Estimated by a model fitted to DFT

When hexagonal WN(10-10) grown on tetragonal Cu2S(101) is calculated with estimated r²SCAN+rVV10 (remark: this method failed a lab check: work of separation), the work of separation is 0.69 J/m².

When orthorhombic ScGe(001) grown on tetragonal In(001) is calculated with estimated r²SCAN+rVV10, the work of separation is 1.29 J/m².

We ran estimated r²SCAN+rVV10 on trigonal Ti6O(0001) grown on hexagonal NbSe2(0001) and found that its work of separation is 3.04 J/m².

We ran estimated r²SCAN+rVV10 on hexagonal Ru(0001) grown on rhombohedral Ba3V2O8(0001) (remark: this method failed a lab check: work of separation) and found that its work of separation is 0.47 J/m².

When hexagonal InN(10-10) grown on orthorhombic BaH2(001) is calculated with estimated r²SCAN+rVV10, the work of separation is 1.3 J/m².

We ran estimated r²SCAN+rVV10 on cubic Ge(110) grown on cubic SrCl2(110) and found that its work of separation is 0.39 J/m².

We ran estimated r²SCAN+rVV10 on R-3m PdCoO2(01-15) on Fm-3m Pt(100) and found that its work of separation is 3.13 J/m².

We ran estimated r²SCAN+rVV10 on orthorhombic FeB(210) grown on tetragonal SrNb4O6(001) and found that its work of separation is 1.46 J/m².

We ran estimated r²SCAN+rVV10 on tetragonal CuAu(001) grown on cubic PrCd(100) and found that its work of separation is 2.99 J/m².

We ran estimated r²SCAN+rVV10 on cubic ZrMo2(111) grown on cubic ZrB12(111) and found that its work of separation is 7.47 J/m².

We ran estimated r²SCAN+rVV10 on the Ca(001)/VC(110) (rock salt structure) interface (remark: this method has passed no lab check, and failed one on pairs that react) and found that its work of separation is 2.94 J/m².

We ran estimated r²SCAN+rVV10 on hexagonal ThNi2(10-10) grown on cubic KF(100) (remark: this method failed a lab check: work of separation) and found that its work of separation is 0.44 J/m².